Surrogate-model predictions for materials that may not exist (not calculations).

We ran ML-r²SCAN, quasi-harmonic to first order on Y6Nb5Si8Ge3Ir (I-4m2) and found that its r2SCAN-calculated average linear thermal expansivity at T = 300 K is 8.3 ppm/°C.
We ran ML-r²SCAN+rVV10 with HSE06 band edges on the NaI (110)/Cu2CdGeTe4 (001) heterojunction and found that its band offset VBM(film) − VBM(substrate) is -1.86 eV.
We ran ML-r²SCAN+rVV10 on glassy Si0.83Zr0.17O0.56N0.96 (remark: a learned potential made the glass) and found that its Young's modulus (Y) is 172 GPa.
We ran ML-DFT-r2SCAN on La2LiGe4Si2 (Cmmm) and found that its predicted band-gap energy is 0.00 eV.
When Na2K2TeS(1 1 1) (P4mm) (from the bulk band edges) is calculated with ML-r²SCAN+rVV10, the ionization energy is 3.65 eV.
We ran ML-DFT-r2SCAN on LiCa2Ga2N2F (R32) and found that its formation enthalpy is -1.38 eV atom⁻¹.
When CuAu (101)/orthorhombic perovskite-structured CaTiO3 (001) is calculated with ML-r²SCAN+rVV10 with HSE06 band edges, the Schottky barrier Φ_n is 0.49 eV.
We ran ML-DFT-r2SCAN on Mg9Al4In2Ga12 (P2) and found that its formation enthalpy is -0.05 eV atom⁻¹.